ML-DFT-PBEsol gives the neutral nitrogen vacancy (V_N) in LaGa2N3 [Cmc21] a change in total supercell magnetisation on introducing a vacancy of 0.777 Bohr magnetons.
ML-r2SCAN+rVV10 gives Ru2I5Br [Amm2] a spin polarization at the Fermi level of -53 %.